Machine-learning estimates, not calculations

crystal	theory	remark	work of separation [J/m²]
CoGa3(111) with a Be(0001) overlayer	ML-predicted r²SCAN+rVV10	-	2.2
6H SiC(10-10) with a SrMg(100) overlayer	ML-predicted r²SCAN+rVV10	this method failed a lab check: work of separation	3.1
Pm-3m NiAl(110) on Cmcm Pd3Te2(010)	ML-predicted r²SCAN+rVV10	-	2.2
Sr(001)/NbSi2(11−21) interface	ML-predicted r²SCAN+rVV10	this method has passed no lab check, and failed one on pairs that react	1.6
MgTe(10-10) with a Sr3As4(010) overlayer	ML-predicted r²SCAN+rVV10	-	0.8
Fe3Al2Si4(010) with a MoGe2(001) overlayer	ML-predicted r²SCAN+rVV10	-	3.2
Li2Se(110) with an In4Se3(010) overlayer	ML-predicted r²SCAN+rVV10	-	0.4
P63/mcm Hf5Ge3(10-10) on P63/mmc Nb2AlC(10-10)	ML-predicted r²SCAN+rVV10	-	3.6